Surrogate-model predictions

formula & symmetry & case & method & remark & result \\
\hline
rutile GeO2 & - & Sr at a site normally held by Ge paired with substitutional Te on the O site at nearest-neighbour distance & estimated HSE06 & shallow levels aren't counted & transition level above valence band (-1/-2) 2.4 eV \\
ZB GaAs & - & Y on Ga's site next to interstitial Be & ML-predicted HSE06 & shallow levels aren't counted & transition level above valence band (+2/0) 1.03 eV \\
CaF2 & Fm-3m & Be on Ca's site next to Ti on Ca's site & ML-predicted HSE06 & shallow levels aren't counted & ε(+3/+2) − E_V 0.54 eV \\
β-Ga2O3 & - & Mg on Ga's site next to interstitial F & ML-estimated HSE06 & shallow levels aren't counted & transition level above valence band (0/-1) 1.27 eV \\